Approximate values from a learned model (not first-principles results)

Task: estimate the ML-r2SCAN result for the La3MnZn22Pd2(10-14) surface (R-3m).
Answer: γ_surf 1.24 J m⁻²